ML-r²SCAN+rVV10, without spin-orbit coupling, averaged at 300 K, over all directions predicts that rhombohedral AlSSbZn in #160 has an average effective mass of holes of 0.37 m₀.
ML-r²SCAN+rVV10 gives C10H5ClO3 in P-1 an effective hole mass of 6.0 m₀.
ML-r²SCAN+rVV10 predicts that monoclinic Cs₂S₂TeV in #12 has an effective hole mass of 5.6 m₀.
ML-r2SCAN meta-GGA gives monoclinic BeNa₂O₂ in #14 an effective hole mass of 9.8 m₀.
ML-r2SCAN meta-GGA predicts that RhSbSe3 in Pnma has an effective hole mass of 0.72 m₀.
ML-r²SCAN+rVV10 gives orthorhombic O₄Sn₂Sr in #62 an effective hole mass of 1.88 m₀.
ML-r²SCAN+rVV10 predicts that tetragonal K₂Mg₂PSb in #99 has an effective hole mass of 0.71 m₀.
ML-r²SCAN+rVV10 predicts that C12H12CoS in C2 has an effective hole mass of 10.3 m₀.
ML-r²SCAN+U+rVV10 predicts that monoclinic ClF₆Mn in #4 has an effective hole mass of 12.8 m₀.
ML-r2SCAN meta-GGA gives trigonal Ni₂O₆Sr in #156 an effective hole mass of 4.8 m₀.
ML-r²SCAN, averaged at 300 K, over all directions predicts that triclinic CaO₆SnTe₂ in #2 has an average effective mass of holes of 2.07 m₀.
ML-r2SCAN meta-GGA gives trigonal Ca₂F₉InLiRb in #152 an effective hole mass of 26.2 m₀.